ML estimates for materials that may not exist:

[ML-DFT-r2SCAN] Sc2Tc3Si4 [#6]: modulus of rigidity (G) = 91 GPa
[an ML model of a learned potential] a-Si0.92Ti0.05Sc0.03OxNy (N/(N+O) = 0.22): mass density = 2.49 g/cm^3
[ML-DFT-HSE06] MgCa3O4 [#215]: optical permittivity ε_opt = 2.81
[ML-DFT-r2SCAN] TmSc3O6 [#2] (remark: without LO-TO splitting): highest optical phonon frequency at Γ = 684 cm-1
[ML-DFT-HSE06] C8H11N3O4 [#4]: predicted band-gap energy = 4.23 eV
[ML-r²SCAN+rVV10] BaCaCdSb2(112) slab [#129], from the bulk band edges: ionization potential (IP) = 3.70 eV
[ML-r²SCAN+rVV10] ZrNI [Pmmn]: lattice contribution to the thermal conductivity at 300 K (directional average, single isotope per element, r2SCAN + BTE) = 7.9 W/m-K
[ML-DFT-HSE06] KYW2O6 [#1]: predicted band-gap energy = 1.32 eV
[ML-r²SCAN+rVV10] C12H10Cl2N2S2 [#5]: effective mass of holes = 5.9 m0
[ML-DFT-HSE06] CaVTeO6 [P1]: optical permittivity ε_opt = 3.85
[ML-DFT-r2SCAN] Ca3ReN3(0001) slab [#176]: γ_surf = 0.78 J/m^2
[ML-r²SCAN with hybrid band edges] Hf2Tm2O7/GaSb interface (remark: a learned potential made the glass; this method failed a lab check; 4f levels left out): CBO (barrier for electrons) = 2.38 eV
[ML-r²SCAN+rVV10 with HSE06 band edges] NbN (100) [Fm-3m]/LaSb5O12 (10-14) [R-3m] (remark: this method failed a lab check): φ_Bn = 1.18 eV
[ML-DFT-r2SCAN] a-Y0.42Al0.33Si0.25OxNy (N/(N+O) = 0.14) (remark: a learned potential made the glass): formation energy E_f = -3.08 eV per atom
[ML-DFT-r2SCAN] Pt4Ge3SiO16 [P-42m], (110) surface: γ_surf = 1.39 J/m^2
[ML-r²SCAN with HSE06's shift] a-Al0.67Si0.19Ti0.14O1.665 (remark: a learned potential made the glass; this method failed a lab check): predicted Tauc gap = 4.39 eV
[ML-r²SCAN, quasi-harmonic to first order] Ca4As6O19 [I23]: r²SCAN orientation-averaged coefficient of linear thermal expansion at 300 K = 7.8 10⁻⁶/K
[ML-r²SCAN+rVV10 with HSE06 band edges] Cu (100) [Fm-3m]/Zn2V2O7 (021) [C2/m] (remark: this method failed a lab check): φ_Bn = 0.31 eV
[ML-r²SCAN and r²SCAN+rVV10] Rb2BaSnTe4 [P21212]: static ε_r = 9.5
[ML-DFT-r2SCAN] Ag2CdGeTe4 [#121]: static ε_r = 14.5
[ML-DFT-r2SCAN] a-Ti0.36Al0.28Zr0.25Hf0.11O1.86 (remark: a learned potential made the glass): zero-frequency dielectric constant = 20.1
[ML-DFT-r2SCAN] PdGa5 on top of CdSe (000-1): interface energy E_int = 0.21 J/m^2
[ML-r²SCAN+rVV10 with HSE06 band edges] Mg(0001) on AlN(10−10) (wurtzite structure): φ_Bn = 2.61 eV
[ML-DFT-r2SCAN] In(TeO3)F [#11]: effective mass of holes = 2.96 m0